Machine-learning estimates, not calculations

## P-3m1 NiTe2(0001) on Cmc21 Cs2S3(110)
ML-r2SCAN+rVV10 results
remark: this method failed a lab check: work of separation
work of interfacial separation: 0.27 J m⁻²

## Fm-3m RbCl(100) on P4/nmm LaOF(001)
ML-r2SCAN+rVV10 results
work of interfacial separation: 0.37 J m⁻²

## film of hexagonal YGa₂(101̄1) on cubic LiBr(100)
ML-r2SCAN+rVV10 results
remark: this method failed a lab check: work of separation
work of interfacial separation: 0.39 J m⁻²

## film of hexagonal La(0001) on hexagonal Na₃P(101̄0)
ML-r2SCAN+rVV10 results
remark: this method failed a lab check: work of separation
work of interfacial separation: 0.85 J m⁻²

## film of hexagonal TiSe(101̄0) on CdSb-type ZnAs(100)
ML-r2SCAN+rVV10 results
remark: this method failed a lab check: work of separation
work of interfacial separation: 0.81 J m⁻²

## film of cubic TbHg(110) on orthorhombic NiGe(001)
ML-r2SCAN+rVV10 results
work of interfacial separation: 2.47 J m⁻²

## interface between Ca(001) and ε-TaN-structured TaN(101̄1)
ML-r2SCAN+rVV10 results
remark: this method has passed no lab check, and failed one on pairs that react
work of separation (WoS): 2.21 J m⁻²

## film of orthorhombic BaBr₂(100) on trirutile Bi₂MgO₆(100)
ML-r2SCAN+rVV10 results
work of interfacial separation: 0.71 J m⁻²

## film of rutile CoF₂(110) on tetragonal MnF₂(110)
ML-r2SCAN+rVV10 results
work of interfacial separation: 1.49 J m⁻²

## film of orthorhombic W₂C(101) on antifluorite Ir₂P(111)
ML-r2SCAN+rVV10 results
work of interfacial separation: 4.42 J m⁻²

## film of cubic Mo₃Ge(100) on β-W(100)
ML-r2SCAN+rVV10 results
work of interfacial separation: 6.44 J m⁻²

## interface between Sr(001) and Si-ended Mo₃Si(110)
ML-r2SCAN+rVV10 results
remark: this method has passed no lab check, and failed one on pairs that react
work of separation (WoS): 2.06 J m⁻²

## film of α-Ti₃AlC₂(0001) on rhombohedral B₆P(0001)
ML-r2SCAN+rVV10 results
remark: this method failed a lab check: work of separation
work of interfacial separation: 5.77 J m⁻²

## film of monoclinic Nb₂Se(001) on tetragonal MnF₂(100)
ML-r2SCAN+rVV10 results
remark: this method failed a lab check: work of separation
work of interfacial separation: 0.88 J m⁻²

## P21/m HfTe3(001) on Pnma GeSe(100)
ML-r2SCAN+rVV10 results
remark: this method failed a lab check: work of separation
work of interfacial separation: 0.37 J m⁻²

## film of MAX-phase V₂GaC(0001) on tetragonal AgGaS₂(101)
ML-r2SCAN+rVV10 results
remark: this method failed a lab check: work of separation
work of interfacial separation: 3 J m⁻²

## film of L12 NbRh₃(110) on cubic Li₂AgSb(110)
ML-r2SCAN+rVV10 results
remark: this method failed a lab check: work of separation
work of interfacial separation: 2.73 J m⁻²

## film of tetragonal TaTe₄(100) on cubic FeRh(100)
ML-r2SCAN+rVV10 results
work of interfacial separation: 2.11 J m⁻²

## film of orthorhombic Ag₃Sn(001) on tetragonal CoPt(001)
ML-r2SCAN+rVV10 results
work of interfacial separation: 2.86 J m⁻²

## film of trigonal BaMg₂As₂(0001) on rhombohedral TlBiS₂(101̄1)
ML-r2SCAN+rVV10 results
work of interfacial separation: 0.64 J m⁻²

## film of tetragonal CoGa₃(100) on tetragonal TiAl(110)
ML-r2SCAN+rVV10 results
work of interfacial separation: 3.18 J m⁻²

## film of monoclinic Zn₂V₂O₇(021) on perovskite YScO₃(100)
ML-r2SCAN+rVV10 results
work of interfacial separation: 1.25 J m⁻²

## P-3m1 Mg3Sb2(0001) on Pnma Sb2Se3(100)
ML-r2SCAN+rVV10 results
work of interfacial separation: 0.44 J m⁻²

## film of hexagonal Mg(101̄1) on fcc Pb(111)
ML-r2SCAN+rVV10 results
work of interfacial separation: 1.22 J m⁻²

## film of cubic BaMoO₃(100) on cubic GaP(100)
ML-r2SCAN+rVV10 results
remark: this method failed a lab check: work of separation
work of interfacial separation: 1.72 J m⁻²

## film of cubic ScSe(100) on half-Heusler LiZnP(110)
ML-r2SCAN+rVV10 results
remark: this method failed a lab check: work of separation
work of interfacial separation: 0.93 J m⁻²

## Pnma Ni2Ge(001) on P-3m1 TiTe2(0001)
ML-r2SCAN+rVV10 results
work of interfacial separation: 1.45 J m⁻²

## interface between K(110) and LaInO₃(100)
ML-r2SCAN+rVV10 results
remark: this method failed a lab check: a work of adhesion's change between two substrates
work of separation (WoS): 0.9 J m⁻²

## film of orthorhombic Sr₂Nb₂O₇(010) on tetragonal AgGaS₂(101)
ML-r2SCAN+rVV10 results
work of interfacial separation: 0.39 J m⁻²

## P4/mmm Ba2Nb5O9(001) on P63/mmc LiO(10-12)
ML-r2SCAN+rVV10 results
remark: this method failed a lab check: work of separation
work of interfacial separation: 2.24 J m⁻²

## P6/mmm YCu5(0001) on Fm-3m Ag(111)
ML-r2SCAN+rVV10 results
work of interfacial separation: 2.82 J m⁻²

## W(110) on VN(110) (rock salt structure)
ML-r2SCAN+rVV10 results
remark: this method has passed no lab check, and failed one on pairs that react
work of separation (WoS): 4.5 J m⁻²